# ML estimates for real and hypothetical materials

Crystal & Symmetry & Case & Method & Remark & Result \\
\hline
Li24Se7SF8 & P3m1 & - & ML-r²SCAN & - & ΔH$_{f}$ -2.05 eV/atom \\
AgCd$_{2}$AlTe$_{4}$ & I-42m & - & ML-r2SCAN and r2SCAN+rVV10 & - & electronic contribution to the dielectric constant 7.56 \\
KAgFe$_{2}$O$_{4}$ & P6$_{3}$/mmc & - & ML-r²SCAN & - & bulk elastic modulus 130 GPa \\
interface of SrTiO$_{3}$ with LaGa$_{x}$In$_{1-x}$O$_{3}$ (x = 0.5), coherently strained to (001)-oriented Ba$_{0.5}$Pb$_{0.5}$TiO$_{3}$ & - & - & an ML model of a dielectric-dependent hybrid + spin-orbit coupling & this method failed a lab check & conduction band offset ΔE$_{c}$ (positive if lower in SrTiO$_{3}$) 1.64 eV \\
monolayer PbI2 on Ta2Se & - & - & ML-r2SCAN+rVV10 with HSE06 band edges & this method failed a lab check & n-type Schottky barrier height -0.31 eV \\
Al$_{0.5}$Ti$_{0.32}$Pb$_{0.18}$O$_{1.57}$ glass & - & - & ML-r2SCAN with HSE06's shift & a learned potential made the glass; this method failed a lab check & predicted Tauc bandgap E$_{g}$ 4.05 eV \\
MgZnVN$_{3}$ & Cc & - & ML-r2SCAN+rVV10 & - & ΔH$_{f}$ -0.90 eV/atom \\
InAlTe$_{3}$ & Cc & P$_{Te}$ & ML-r2SCAN+rVV10 with HSE06 band edges & further charges may be stable & (0/+1) defect level above the top of the valence band 0.03 eV \\
SrYCrTe$_{4}$(101) slab & P2/m & - & ML-r²SCAN & - & IP 5.00 eV \\
ZnSiAs$_{2}$(110) on top of BeS(111)B & - & - & ML-r2SCAN+rVV10 & this method failed a lab check & W$_{sep}$ 0.66 J m⁻² \\
amorphous Ge12Se74Al14 & - & - & ML-r2SCAN+rVV10 & a learned potential made the glass & Young's modulus (Y) 17.0 GPa \\
Gd3Pt4 & R-3 & - & ML-r2SCAN, from the Fermi surface & - & mean plasma energy ħω_p 2.82 eV \\
Mg$_{13}$Ag$_{3}$ & P-6m2 & Mg and Ag on each other's sites, charge: 0 & ML-r²SCAN & - & close anti-site pair energy 0.34 eV \\
amorphous Zr61Ni28Ti11 oxide & - & - & ML-r2SCAN+rVV10 & a learned potential made the glass & formation energy per atom -3.26 eV/atom \\
SrMnAsH & P4/nmm & - & ML-PBEsol+U & - & electronic contribution to the dielectric constant 9.5 \\
77.8SiO$_2$·11.1CaO·6.1Nb$_2$O$_5$·5B$_2$O$_3$ glass & - & - & ML-r2SCAN+rVV10 & a learned potential made the glass & ρ 2.56 g/cm^3 \\
B$_{3}$Pd$_{4}$Zn(0001) slab & R-3m & - & ML-r²SCAN & - & vacuum work function 4.60 eV \\
HfRh on H-terminated diamond(001) & - & - & ML-r²SCAN & - & interface energy per unit area 1.79 J m⁻² \\
NaSbTe$_{2}$ & R-3m & - & ML-HSE & - & predicted E$_{g}$ 1.19 eV \\
Ca$_{3}$Pd$_{9}$Ni$_{2}$As & P-3m1 & - & ML-r²SCAN & - & predicted E$_{g}$ 0.00 eV \\
Y5C3As & Pbam & - & ML-r²SCAN & - & plasma frequency ω$_{p}$ 0.85 eV \\
amorphous Hf$_{0.6}$Si$_{0.4}$O$_{1.22}$N$_{0.52}$/Ge & - & - & ML-r2SCAN with hybrid band edges & a learned potential made the glass; this method failed a lab check & conduction band offset ΔE$_{c}$ (positive if lower in Ge) 2.50 eV \\
Hg$_{2}$VN$_{3}$ & Cmc2$_{1}$ & N$_{i}$ & ML-r2SCAN with HSE06 band edges & further charges may be stable & (0/+1) defect level above the top of the valence band 1.03 eV \\
Nb$_{13}$Se$_{19}$Te$_{68}$ glass & - & - & ML-r2SCAN+rVV10 & a learned potential made the glass & Young's modulus (Y) 20.9 GPa \\